Machine-learning estimates for real and hypothetical materials:

[ML-DFT (r2SCAN)] La₂MgSn₄Ga₃ [P4̄m2]: shear modulus = 13.2 GPa
[ML-DFT (LDA)] Zr₂Mn₃C₄ [P6₃/mmc]: shear modulus = 147 GPa
[ML-DFT (r2SCAN)] Mo2InN2 [P4/nmm]: shear modulus = 82 GPa
[ML-DFT (r2SCAN)] B₃Al₅N₈ [I4̄3m]: shear modulus = 135 GPa
[ML-DFT (r2SCAN)] Ba₂MgO₃ [Immm]: shear modulus = 37.3 GPa
[ML-DFT (r2SCAN)] NbV₂Fe [I422]: shear modulus = 75 GPa
[ML-DFT (r2SCAN)] AlTaIrPt [P4̄2m]: shear modulus = 92 GPa
[ML-r²SCAN+rVV10] SnTe₂ (tin ditelluride) [P4₂/nmc]: shear modulus = 10.5 GPa
[ML-DFT (r2SCAN)] Ti₆Ga₂C [P4/mmm]: shear modulus = 76 GPa
[ML-DFT (r2SCAN)] Co2S [P4/nmm]: shear modulus = 41.6 GPa
[ML-DFT (r2SCAN)] RbCa2Nb3O10 [P4/mbm]: shear modulus = 46.8 GPa
[ML-r²SCAN+rVV10] Y₉In₃Ge₃BiC [Pm3̄m]: shear modulus = 44.0 GPa
[ML-DFT (r2SCAN)] Ti₇Nb₃Ga₉Au₂₁ [P3m1]: shear modulus = 40.6 GPa
[ML-DFT (r2SCAN)] BaZn₂P₂ [Pnma]: shear modulus = 42.1 GPa
[ML-DFT (r2SCAN)] NbON (niobium(V) oxynitride) [P1]: shear modulus = 118 GPa
[ML-DFT (r2SCAN)] Mn₂Pd₃Pb [Pmmm]: shear modulus = 43.4 GPa
[ML-r²SCAN+rVV10] CsRb₃InTeI₅ [F4̄3m]: shear modulus = 4.27 GPa
[ML-DFT (r2SCAN)] MgHg₄Cd₃ [I4/mmm]: shear modulus = 7.5 GPa
[ML-r²SCAN+rVV10] Ti3RuRh2AuP2 [Amm2]: shear modulus = 88 GPa
[ML-DFT (PBEsol)] Mg₆ZrTa₃Ir₇Rh₂ [Pmm2]: shear modulus = 94 GPa
[ML-DFT (r2SCAN)] ZrTi₃Zn₄ [P4/mmm]: shear modulus = 57 GPa
[ML-DFT (r2SCAN)] LaAlTeO₆ [P312]: shear modulus = 66 GPa
[ML-DFT (PBEsol)] Ca₂RhPd₃Ga₄ [P4̄m2]: shear modulus = 27.8 GPa
[ML-DFT (r2SCAN)] Ba₃InN [P1̄]: shear modulus = 8.3 GPa